Machine-learning estimates for materials that may not exist

AuU(SbO4)2 (C2/m) was studied in ML-r2SCAN+U, where its energy offset of the next same-spin conduction band equals 0.41 eV.
rhombohedral Y3Ir7Zn2 (R-3m, No. 166) was studied in ML-DFT-r2SCAN, where its crystal density equals 13.9 g/cm3.
Within ML-r2SCAN+rVV10 with HSE06 band edges, F-43m ZnSe(110) on P21/c Ca3WO6(010), fit 2 is found to have a band offset CBM(film) − CBM(substrate) of 0.10 eV.
tetragonal Cu3Rb3SiSe8 (P-4, No. 81) was studied in ML-DFT-r2SCAN, where its Fröhlich polaron constant α of conduction electrons equals 2.23.
Within ML-r2SCAN+rVV10, rhombohedral TlSmO2 (R-3m, No. 166) (at 300 K) is found to have a frequency below which phonons contribute 50% of κL of 62.4 1/cm.
rhombohedral CdAl4As4Te (R3m, No. 160) was studied in ML-DFT-r2SCAN, where its lattice vibrational free energy at 200 K equals 16.1 meV atom⁻¹.
hexagonal NiRuP (P-62m, No. 189) was studied in ML-DFT-r2SCAN, where its free-carrier plasma energy without interband screening equals 2.97 eV.
monoclinic SiSn6S11 (P2_1/c, No. 14) was studied in ML-r2SCAN+rVV10, where its Young's modulus E equals 35.2 GPa.
orthorhombic Cu10Bi10Ru3W2 (Pca2_1, No. 29) was studied in ML-r2SCAN+rVV10, where its lattice vibrational free energy at 50 K equals 20.9 meV atom⁻¹.
rhombohedral Y3Rh7Zn2 (R-3m, No. 166) was studied in ML-DFT-r2SCAN, where its absorptive part of the interband relative permittivity at 3 eV equals 13.3.
Within ML-DFT-r2SCAN, orthorhombic NaZnSiO3(OH) (P2_12_12_1, No. 19) is found to have a Fröhlich polaron constant α of conduction electrons of 2.53.
Within ML-DFT-r2SCAN, cubic Y3TlC (Pm-3m, No. 221) is found to have an intensity reflection coefficient at 550 nm of 46.6 %.
Within ML-DFT-r2SCAN, orthorhombic Y6IrAg2 (Immm, No. 71) is found to have an average interband ε₂ between 800 and 2500 nm of 34.8.
monoclinic Pr(SO4)Cl (P2_1/c, No. 14) was studied in ML-DFT-r2SCAN, where its Poisson's ratio (μ) equals 0.290.
tetragonal Sc12TiAl3 (P4/mmm, No. 123) was studied in ML-DFT-r2SCAN, where its absorptive part of the interband relative permittivity at 3 eV equals 10.4.
trigonal CaTiPt2Sn2 (P-3m1, No. 164) was studied in ML-DFT-r2SCAN, where its absorptive part of the interband relative permittivity at 1.25 eV equals 15.4.